At the ML-HSE06+SOC level, the In<sub>0.3125</sub>Ga<sub>0.6875</sub>As<sub>0.25</sub>Sb<sub>0.75</sub>/AlAs heterojunction, pseudomorphic on GaAs(110) (remark: this method failed a lab check) shows an electron barrier from the first layer into the second of 0.31 eV.
At the ML-r2SCAN+rVV10 with HSE06 band edges level, a Zr<sub>2</sub>Ni(101) (I4/mcm)/Li<sub>2</sub>O(111) (Fm-3m) stack (remark: this method failed a lab check) shows an electron barrier of 2.55 eV.